- In$_2$Si$_2$SbPS$_2$ [Pmn2$_1$]: ML-r²SCAN average LO phonon energy 29.5 meV
- BiTl$_5$O$_5$ [C2/m]: ML-r²SCAN average LO phonon energy 35.5 meV